Properties predicted by machine learning for possibly hypothetical materials

With ML-r2SCAN on a learned potential's paths, we obtain for V_Ga migration in Co16Ga16YDy7 [I4/mmm] (path: the easiest) a migration barrier of 1.14 eV.